{"formula": "BaGe/6H-SiC (000-1) contact", "xc": "ML-DFT (r2SCAN)", "interfacial energy γ [J/m²]": 1.83}
{"formula": "TiPt3 on InAs(110)", "xc": "ML-DFT (r2SCAN)", "interfacial energy γ [J/m²]": 0.83}
{"formula": "IrSn2/InGaP2 (110) contact", "xc": "ML-DFT (r2SCAN)", "interfacial energy γ [J/m²]": 0.85}
{"formula": "Mg on GaSb(001)", "xc": "ML-DFT (r2SCAN)", "interfacial energy γ [J/m²]": 0.04}